Estimates for ideal, clean interfaces

CuZn(110) bonded to SnO2-terminated barium stannate (001) (cubic perovskite structure)
functional: surrogate r²SCAN+rVV10
remark: this method failed a lab check: a work of adhesion's change between two substrates
reversible work per unit area to separate the interface into two free surfaces: 1.51 J m⁻²

tetragonal Ba2ZrO4(001)/cubic zinc telluride (110) interface
functional: surrogate r²SCAN+rVV10
work per unit area to separate the interface into two free surfaces: 0.4 J m⁻²

tetragonal yttrium disilicide (001)/orthorhombic calcium titanate (010) interface
functional: surrogate r²SCAN+rVV10
remark: this method failed a lab check: work of separation
work per unit area to separate the interface into two free surfaces: 1.27 J m⁻²

P4/mbm Hf3Ge2(110) on Pnma Ni2Si(100)
functional: surrogate r²SCAN+rVV10
work per unit area to separate the interface into two free surfaces: 4.38 J m⁻²